Estimates for ideal, clean interfaces

Calculations on Pm-3m SrTiO3(110) on R-3m CsICl2(01-12) with ML-r²SCAN+rVV10 yield an ideal work of separation (W_sep) of 0.4 J/m^2. With ML-r²SCAN+rVV10, we obtain for IrO₂(101) covered by CoSn₂(110) an ideal work of separation (W_sep) of 2.4 J/m^2. Calculations on Bi₂Te₃(0001) covered by MoB(001) with ML-r²SCAN+rVV10 (remark: this method failed a lab check: work of separation) yield an ideal work of separation (W_sep) of 0.9 J/m^2. Calculations on c-BN(100) covered by NiSi(001) with ML-r²SCAN+rVV10 (remark: this method failed a lab check: work of separation) yield an ideal work of separation (W_sep) of 3 J/m^2.